formula & symmetry & system & theory & mean in-plane tensile surface stress [N/m] \\
\hline
MgCu2 & I41/amd & (112) surface & ML-DFT-r2SCAN & 1.34 \\
Ga2NiO4 & P42/ncm & (100) surface & ML-r2SCAN+U & 0.39 \\
SmPdSb & P63/mmc & (10-11) surface & ML-DFT-r2SCAN & 0.64 \\
Y2Sb & Pnma & (001) facet & ML-DFT-r2SCAN & 0.60 \\
Bi2Sn4O11 & C2/c & (20-1) facet & ML-DFT-r2SCAN & 0.64 \\
Pb2Ni(SeO3)3 & P-1 & (001) facet & ML-r2SCAN+U & 0.22 \\
Ba2BeO3 & C2/c & (10-1) facet & ML-DFT-r2SCAN & 0.51 \\
Ca3W2N6 & I4/mmm & (101) facet & ML-DFT-r2SCAN & 2.31 \\
Pr2NpSe5 & Pnma & (001) facet & ML-r2SCAN+rVV10 & 1.04 \\
magnesium fluoride & P42/mnm & (100) facet & ML-DFT-r2SCAN & 0.67 \\
BiIrTe & P213 & (110) surface & ML-r2SCAN+rVV10 & 0.43 \\
Ba5YSe6 & C2/m & (131) facet & ML-r2SCAN+rVV10 & 0.80 \\
BaRuB2 & Pnma & (111) facet & ML-DFT-r2SCAN & 1.19 \\
CuSi & Cmcm & (113) facet & ML-DFT-r2SCAN & 0.96 \\
CeNiBC & P4/nmm & (111) facet & ML-DFT-r2SCAN & 1.11 \\
La8DyMg2 & C2/m & (010) facet & ML-DFT-r2SCAN & 0.57 \\
Th3SnO8 & P2/c & (11-1) facet & ML-DFT-r2SCAN & 2.09 \\
Mg3Zr2O7 & Cmcm & (130) surface & ML-DFT-r2SCAN & 1.57 \\
BaTi(PO4)2 & C2/c & (100) facet & ML-DFT-r2SCAN & -0.84 \\
TlGaSe2 & P-4m2 & (112) surface & ML-r2SCAN+rVV10 & 0.32 \\
CoGa2Se4 & P-42m & (001) facet & ML-DFT-r2SCAN & 0.06 \\
Ca2Ir3Zn9 & Cmcm & (100) facet & ML-DFT-r2SCAN & 1.25 \\
LaCa2Sn2 & P4/nmm & (106) facet & ML-DFT-r2SCAN & 0.58 \\
Sr2CuO2I & R-3m & (01-12) facet & ML-DFT-r2SCAN & 0.34 \\